Estimated by a model fitted to DFT

{"compound": "tetragonal Nb4N5(100) on cubic LaS(100)", "method": "estimated r2SCAN+rVV10", "interfacial work of separation [J m-2]": 1.9}
{"compound": "hexagonal NbSi2(10-10) on cubic NbRh3(110)", "method": "estimated r2SCAN+rVV10", "interfacial work of separation [J m-2]": 5.4}
{"compound": "tetragonal Pr2O2Te(101) on rhombohedral RbErS2(0001)", "method": "estimated r2SCAN+rVV10", "interfacial work of separation [J m-2]": 0.9}
{"compound": "Na(110) coating on CaCO3(10−14)", "method": "estimated r2SCAN+rVV10", "remark": "this method failed a lab check: a work of adhesion's change between two substrates", "interfacial work of separation [J m-2]": 0.4}
{"compound": "cubic Co2FeGa(111) on cubic Cr(100)", "method": "estimated r2SCAN+rVV10", "interfacial work of separation [J m-2]": 4.6}
{"compound": "Fm-3m Ca(111) on R-3m Ba3As2O8(0001)", "method": "estimated r2SCAN+rVV10", "remark": "this method failed a lab check: work of separation", "interfacial work of separation [J m-2]": 0.6}
{"compound": "Be(0001) coating on ZrSi2(001)", "method": "estimated r2SCAN+rVV10", "remark": "this method has passed no lab check, and failed one on pairs that react", "interfacial work of separation [J m-2]": 2.3}
{"compound": "P-3m1 Ni2In3(0001) on P-6m2 TaN(10-10)", "method": "estimated r2SCAN+rVV10", "interfacial work of separation [J m-2]": 1.2}
{"compound": "orthorhombic Cu3Ge(001) on orthorhombic YSi(010)", "method": "estimated r2SCAN+rVV10", "interfacial work of separation [J m-2]": 2.6}
{"compound": "Tl(0001) on GeO2(101) (rutile structure)", "method": "estimated r2SCAN+rVV10", "remark": "this method failed a lab check: a work of adhesion's change between two substrates", "interfacial work of separation [J m-2]": 0.8}
{"compound": "cubic ScPd3(100) on tetragonal CuInSe2(101)", "method": "estimated r2SCAN+rVV10", "remark": "this method failed a lab check: work of separation", "interfacial work of separation [J m-2]": 2.1}
{"compound": "orthorhombic SrBi2Ta2O9(100) on orthorhombic Bi2SiO5(100)", "method": "estimated r2SCAN+rVV10", "interfacial work of separation [J m-2]": 2.8}
{"compound": "tetragonal Nb4N5(001) on hexagonal TiSe(10-10)", "method": "estimated r2SCAN+rVV10", "interfacial work of separation [J m-2]": 0.9}
{"compound": "hexagonal Nb2GaC(0001) on rhombohedral Ba3P2O8(01-15)", "method": "estimated r2SCAN+rVV10", "remark": "this method failed a lab check: work of separation", "interfacial work of separation [J m-2]": 1.3}
{"compound": "tetragonal ZnIn2Te4(001) on tetragonal RbN3(001)", "method": "estimated r2SCAN+rVV10", "interfacial work of separation [J m-2]": 0.4}
{"compound": "tetragonal Pt2Si(100) on cubic ScPt(111)", "method": "estimated r2SCAN+rVV10", "interfacial work of separation [J m-2]": 3.2}
{"compound": "tetragonal W5Si3(100) on cubic ThGe(100)", "method": "estimated r2SCAN+rVV10", "interfacial work of separation [J m-2]": 2.3}
{"compound": "Ce(111) coating on corundum-type Ga2O3(11−20)", "method": "estimated r2SCAN+rVV10", "remark": "this method failed a lab check: a work of adhesion's change between two substrates", "interfacial work of separation [J m-2]": 2.8}
{"compound": "Pm-3m VRh3(100) on R-3m KSmS2(10-14)", "method": "estimated r2SCAN+rVV10", "remark": "this method failed a lab check: work of separation", "interfacial work of separation [J m-2]": 1.8}
{"compound": "cubic VRh3(100) on cubic TiN(100)", "method": "estimated r2SCAN+rVV10", "interfacial work of separation [J m-2]": 3.1}
{"compound": "orthorhombic ZnGeN2(100) on rhombohedral MgCN2(01-12)", "method": "estimated r2SCAN+rVV10", "interfacial work of separation [J m-2]": 1.6}
{"compound": "Pnma Co2Si(101) on P4/mmm PdHg(110)", "method": "estimated r2SCAN+rVV10", "interfacial work of separation [J m-2]": 3.1}
{"compound": "tetragonal TiGa3(001) on cubic Yb(100)", "method": "estimated r2SCAN+rVV10", "interfacial work of separation [J m-2]": 2.3}
{"compound": "Cmcm NiB(010) on P63/mmc Cr2AlC(10-10)", "method": "estimated r2SCAN+rVV10", "interfacial work of separation [J m-2]": 2.1}
{"compound": "Pm-3m HfRu(100) on P63/mmc Nb4AlC3(0001)", "method": "estimated r2SCAN+rVV10", "interfacial work of separation [J m-2]": 5.1}
{"compound": "cubic YH2(111) on rhombohedral GeSb2Te4(0001)", "method": "estimated r2SCAN+rVV10", "remark": "this method failed a lab check: work of separation", "interfacial work of separation [J m-2]": 1}
{"compound": "hexagonal VP(10-10) on hexagonal Ru(0001)", "method": "estimated r2SCAN+rVV10", "interfacial work of separation [J m-2]": 3.9}
{"compound": "tetragonal Nb5Se4(110) on orthorhombic Cr3C2(101)", "method": "estimated r2SCAN+rVV10", "interfacial work of separation [J m-2]": 2.2}
{"compound": "Sc(0001) coating on MgTiO3(0001)", "method": "estimated r2SCAN+rVV10", "remark": "this method failed a lab check: a work of adhesion's change between two substrates", "interfacial work of separation [J m-2]": 2.6}
{"compound": "orthorhombic ZnAs(001) on monoclinic Ga2O3(100)", "method": "estimated r2SCAN+rVV10", "interfacial work of separation [J m-2]": 0.5}
{"compound": "rhombohedral PtCoO2(11-20) on trigonal MgBr2(0001)", "method": "estimated r2SCAN+rVV10", "remark": "this method failed a lab check: work of separation", "interfacial work of separation [J m-2]": 0.4}
{"compound": "Fm-3m Al(100) on Fm-3m KI(100)", "method": "estimated r2SCAN+rVV10", "remark": "this method failed a lab check: work of separation", "interfacial work of separation [J m-2]": 0.3}